ML estimates for materials that may not exist

Formula & Method & Remark & Result \\
\hline
In$_{0.625}$Al$_{0.375}$As$_{0.75}$P$_{0.25}$/Ga$_{0.4375}$In$_{0.5625}$As heterojunction on a (110) InP substrate & ML-HSE06 + spin-orbit coupling & this method failed a lab check & conduction band offset (In$_{0.5625}$Ga$_{0.4375}$As relative to In$_{0.625}$Al$_{0.375}$As$_{0.75}$P$_{0.25}$) -0.5 eV \\
Cd$_{0.1875}$Zn$_{0.8125}$S/GaP$_{0.0625}$As$_{0.9375}$ heterojunction on a (110) Zn$_{0.8125}$Cd$_{0.1875}$S substrate & ML-HSE06 + spin-orbit coupling & this method failed a lab check & conduction band offset (GaAs$_{0.9375}$P$_{0.0625}$ relative to Zn$_{0.8125}$Cd$_{0.1875}$S) 0.1 eV \\
Mg$_{0.75}$Hg$_{0.25}$S/Ge$_{0.0625}$Si$_{0.9375}$ heterojunction on a (110) In$_{0.25}$Ga$_{0.75}$As substrate & ML-HSE06 + spin-orbit coupling & this method failed a lab check & conduction band offset (Si$_{0.9375}$Ge$_{0.0625}$ relative to Hg$_{0.25}$Mg$_{0.75}$S) -0.1 eV \\
In0.5625Al0.1875Ga0.25As0.625P0.375/GaAs0.1875Sb0.8125 on GaSb(001) & ML-HSE06 + spin-orbit coupling & this method failed a lab check & conduction band offset (GaAs$_{0.1875}$Sb$_{0.8125}$ relative to In$_{0.5625}$Al$_{0.1875}$Ga$_{0.25}$As$_{0.625}$P$_{0.375}$) 0.2 eV \\
In0.375Ga0.625As/GaAs0.9375P0.0625 on InP(001) & ML-HSE06 + spin-orbit coupling & this method failed a lab check & conduction band offset (GaAs$_{0.9375}$P$_{0.0625}$ relative to In$_{0.375}$Ga$_{0.625}$As) 0.2 eV \\
In$_{0.5}$Al$_{0.5}$As$_{0.1875}$P$_{0.8125}$/Ga$_{0.375}$Al$_{0.625}$As heterojunction on a (110) GaAs substrate & ML-HSE06 + spin-orbit coupling & this method failed a lab check & conduction band offset (Al$_{0.625}$Ga$_{0.375}$As relative to In$_{0.5}$Al$_{0.5}$As$_{0.1875}$P$_{0.8125}$) 0.2 eV \\
Ga$_{0.6875}$In$_{0.3125}$As/Ga$_{0.0625}$Al$_{0.9375}$As heterojunction on a (001) In$_{0.25}$Ga$_{0.75}$As substrate & ML-HSE06 + spin-orbit coupling & this method failed a lab check & conduction band offset (Al$_{0.9375}$Ga$_{0.0625}$As relative to In$_{0.3125}$Ga$_{0.6875}$As) 0.5 eV \\
ZnO/Al$_{0.9375}$In$_{0.0625}$N heterojunction on a (0001) GaN substrate & ML-HSE06 + spin-orbit coupling & this method failed a lab check & conduction band offset (In$_{0.0625}$Al$_{0.9375}$N relative to ZnO) 1.4 eV \\
In0.5Ga0.5As0.125P0.875/GaP0.375Sb0.625 on InP(110) & ML-HSE06 + spin-orbit coupling & this method failed a lab check & conduction band offset (GaP$_{0.375}$Sb$_{0.625}$ relative to In$_{0.5}$Ga$_{0.5}$As$_{0.125}$P$_{0.875}$) 0.4 eV \\
Ga$_{0.875}$In$_{0.125}$P/Al$_{0.1875}$Ga$_{0.8125}$As$_{0.875}$P$_{0.125}$ heterojunction on a (001) GaAs substrate & ML-HSE06 + spin-orbit coupling & this method failed a lab check & conduction band offset (Al$_{0.1875}$Ga$_{0.8125}$As$_{0.875}$P$_{0.125}$ relative to In$_{0.125}$Ga$_{0.875}$P) 0.1 eV \\
Al$_{0.25}$In$_{0.75}$P/Al$_{0.125}$Ga$_{0.875}$As$_{0.3125}$Sb$_{0.6875}$ heterojunction on a (110) InAs substrate & ML-HSE06 + spin-orbit coupling & this method failed a lab check & conduction band offset (Al$_{0.125}$Ga$_{0.875}$As$_{0.3125}$Sb$_{0.6875}$ relative to In$_{0.75}$Al$_{0.25}$P) 0.1 eV \\
Al$_{0.5625}$Ga$_{0.4375}$As$_{0.875}$P$_{0.125}$/In$_{0.4375}$Ga$_{0.5625}$As$_{0.8125}$P$_{0.125}$Sb$_{0.0625}$ heterojunction on a (110) InP substrate & ML-HSE06 + spin-orbit coupling & this method failed a lab check & conduction band offset (In$_{0.4375}$Ga$_{0.5625}$As$_{0.8125}$P$_{0.125}$Sb$_{0.0625}$ relative to Al$_{0.5625}$Ga$_{0.4375}$As$_{0.875}$P$_{0.125}$) -0.6 eV \\
In0.0625Al0.6875Ga0.25Sb/In0.0625Al0.9375As0.125Sb0.875 on InP0.5625Sb0.4375(001) & ML-HSE06 + spin-orbit coupling & this method failed a lab check & conduction band offset (In$_{0.0625}$Al$_{0.9375}$As$_{0.125}$Sb$_{0.875}$ relative to In$_{0.0625}$Al$_{0.6875}$Ga$_{0.25}$Sb) -0.1 eV \\
AlSb$_{0.125}$P$_{0.875}$/Al$_{0.5}$Ga$_{0.5}$As$_{0.5}$P$_{0.4375}$Sb$_{0.0625}$ heterojunction on a (001) Si substrate & ML-HSE06 + spin-orbit coupling & this method failed a lab check & conduction band offset (Al$_{0.5}$Ga$_{0.5}$As$_{0.5}$P$_{0.4375}$Sb$_{0.0625}$ relative to AlP$_{0.875}$Sb$_{0.125}$) 0.4 eV \\
In0.4375Ga0.5625As/Al0.25Ga0.75As on GaAs(001) & ML-HSE06 + spin-orbit coupling & this method failed a lab check & conduction band offset (Al$_{0.25}$Ga$_{0.75}$As relative to In$_{0.4375}$Ga$_{0.5625}$As) 0.5 eV \\
InP/Ge on Si0.625Ge0.375(001) & ML-HSE06 + spin-orbit coupling & this method failed a lab check & conduction band offset (Ge relative to InP) 0.2 eV \\